Estimates, from a fitted model

ML-estimated static relative permittivity:
AgC3 (I4/mcm), 6.4
PbBr4, 9
FeRuO3, 20
Ag5S7Si2TeYb, 12
SnN4O7, 6.7
Be2Si, 15
NbO6PdYb, 21
Ca2LuNbO6, 27